Approximate values from a learned model for known or invented materials

ML-DFT (r2SCAN) run on melt-quenched amorphous Si0.81Mg0.19O1.16N0.43 (remark: a learned potential made the glass) finished: energy of formation (E_form) = -2.34 eV per atom
ML-r²SCAN+rVV10 run on Ba2Sr2Bi2S (space group I4/mmm), (213) surface finished: surface energy = 0.63 J m⁻²
ML-r²SCAN+rVV10 run on Fr6 Mn5 O22 Os2 (space group Pmm2, No. 25), for T = 300 K finished: lattice thermal conductivity κ_l in the absence of isotopic disorder = 1.61 W/mK
ML-r²SCAN with HSE06 band edges run on Al1 Mo1 O3 (space group P21/m, No. 11), Mg_{Mo} defect, at the chemical potential limit most favorable to the defect (remark: further charges may be stable) finished: defect formation energy E^f for a mid-gap Fermi level = 1.40 eV
ML-r²SCAN with HSE06 band edges run on interface between MgB2 and InP (100) (remark: this method failed a lab check) finished: n-type Schottky barrier = 0.09 eV
ML-r²SCAN+rVV10 run on Al2 Ba2 P4 Sr1 (space group C2/m, No. 12) finished: effective hole mass = 0.73 m_0
ML-r²SCAN+rVV10 run on amorphous Mg53Al47 oxide (remark: a learned potential made the glass) finished: density (d) = 3.01 g/cm3
ML-DFT (r2SCAN) run on Pd3 Sr1 Y2 (space group P-1, No. 2) finished: modulus of rigidity = 22.3 GPa
ML-DFT (r2SCAN) run on Hf1 Mn1 Sb1 (space group Pnma, No. 62) finished: bulk modulus = 100 GPa
ML-hybrid DFT (HSE06) run on Mg3 O5 Ta1 (space group P1, No. 1) finished: high-frequency dielectric constant = 3.91
ML-r²SCAN+U run on MoGe2O7 (space group Cccm) finished: ΔH_f = -1.79 eV per atom
ML-HSE06 + SOC run on AlGaN (Al fraction 0.125)/In0.25Al0.4375Ga0.3125N interface, strained to GaN (0001) (remark: this method failed a lab check) finished: E_c(In0.25Al0.4375Ga0.3125N) - E_c(Al0.125Ga0.875N) = -0.36 eV
ML-DFT (r2SCAN) run on Al2 Cd1 Se4 (space group P3m1, No. 156) finished: modulus of rigidity = 15.7 GPa
ML-DFT (r2SCAN) run on Mg1 Mn1 Pd1 Pt1 (space group I-4m2, No. 119) finished: estimated bandgap = 0.00 eV
ML-DFT (r2SCAN) run on Al20 Ga1 V2 (space group Fd-3m, No. 227), neutral v_{Al} defect, Al-rich conditions finished: formation energy = 0.50 eV
ML-r²SCAN with HSE06 band edges run on F1 Lu1 Mo1 O4 (space group P21/c, No. 14), O_{F} defect (remark: further charges may be stable) finished: (0/−1) level relative to the valence band maximum = 2.35 eV